ML-DFT-r2SCAN predicts that V2BaH (space group P-3m1) has a phonon-limited resistivity at 300 K of 49 μΩ cm.
ML-DFT-r2SCAN predicts that CoZn8 (space group Cmcm) has a phonon-limited resistivity at 300 K of 16.9 μΩ cm.
ML-DFT-PBEsol gives MnSn (space group P6/mmm) a phonon-limited resistivity at 300 K of 50 μΩ cm.
ML-DFT-r2SCAN gives PtSe (space group P-3m1) a phonon-limited resistivity at 300 K of 17.1 μΩ cm.
ML-DFT-r2SCAN gives Mg3Zr3InAu3 (space group P4/nmm) a phonon-limited resistivity at 300 K of 31.2 μΩ cm.
ML-PBEsol + spin-orbit coupling gives La3Y6SnC2S3 (space group Pm-3m) a phonon-limited resistivity at 300 K of 47 μΩ cm.
ML-PBEsol + spin-orbit coupling gives Sc6V2Bi4Se5 (space group P63/mmc) a phonon-limited resistivity at 300 K of 107 μΩ cm.
ML-PBEsol + spin-orbit coupling predicts that WV3 (space group Ibam) has a phonon-limited resistivity at 300 K of 32.6 μΩ cm.
ML-DFT-r2SCAN predicts that Zr5Tl3Os3C4O10 (space group P-3m1) has a phonon-limited resistivity at 300 K of 42.2 μΩ cm.
ML-DFT-PBEsol predicts that LaNb2Co9 (space group R-3m) has a phonon-limited resistivity at 300 K of 97 μΩ cm.
ML-DFT-r2SCAN predicts that LaCu9Fe4 (space group I4/mcm) has a phonon-limited resistivity at 300 K of 25.9 μΩ cm.
ML-DFT-r2SCAN predicts that Ir3Zn5 (space group Amm2) has a phonon-limited resistivity at 300 K of 19.9 μΩ cm.